# Values estimated by a neural network for known or invented materials (not calculations)

Within ML-r2SCAN+rVV10 with HSE06 band edges, the Sn (101)/SnO monolayer junction (remark: this method failed a lab check) is found to have an electron barrier of 1.8 eV.
Lu3Sc3H2C2 (space group Cm, No. 8) was studied in ML-r2SCAN+rVV10, where its bulk modulus equals 76 GPa.
Within ML-r2SCAN+rVV10 with HSE06 band edges, the cubic Cs2TeCl6 (100)/cubic AgCl (110) interface is found to have a valence offset (film less substrate) of -0.6 eV.
An isolated Mg solute atom in Ru (space group P6_3/mmc, No. 194) was studied in ML-r²SCAN, where its heat of solution from its element equals 1.0 eV.
Within ML-r2SCAN+rVV10 with HSE06 band edges, TiN(001) on LaInO3(100) (orthorhombic perovskite structure) is found to have an electron barrier of 0.8 eV.
Within ML-r2SCAN with HSE06's shift, amorphous Fe80Zr20 oxynitride with 15% N (remark: a learned potential made the glass; this method failed a lab check) is found to have a predicted Tauc gap of 3.4 eV.
Within ML-r2SCAN+rVV10, the (0001) surface of Ag4 Ge1 P4 Sn3 (space group P3m1, No. 156) is found to have a surface energy of 0.7 J/m2.
Cr1 Cu2 O5 (space group I4_1/a, No. 88) was studied in ML-HSE, where its electronic permittivity equals 5.2.
Within ML-r2SCAN+U, FeMnSeO6 (space group C2/c) (at 300 K) is found to have an isotopically pure lattice thermal conductivity of 12 W/(m K).
ordered BeTe0.6S0.4 (space group I-4m2, No. 119) was studied in ML-r2SCAN+rVV10, where its mean lattice thermal conductivity with one isotope of each element at 300 K by the Boltzmann equation in r2SCAN equals 44 W/(m K).
Within ML-r²SCAN, Nb24 Sb2 Sn3 Sr3 (space group P4/mmm, No. 123) is found to have a bulk modulus of 87 GPa.
V(N) in Ba3 Ge2 N6 Na4 (space group C2/m, No. 12) was studied in ML-HSE (remark: further charges may be stable), where its transition level above valence band (+1/0) equals 2.1 eV.
Cu4 Li1 Pd4 Zr3 (space group P-43m, No. 215) was studied in ML-r²SCAN, where its shear modulus equals 35 GPa.
La migration by the interstitial mechanism in La2Sn2O7 (space group P21/c) (charge: 3, path: the easiest) was studied in ML-r2SCAN on a learned potential's paths, where its migration barrier equals 1.5 eV.
Within ML-r²SCAN, Np1 O1 S2 V1 (space group C2/m, No. 12) is found to have a plasma frequency of 0.5 eV.
Ag2HfTe3 (space group C2/m) was studied in ML-r2SCAN+rVV10, where its shear modulus equals 18 GPa.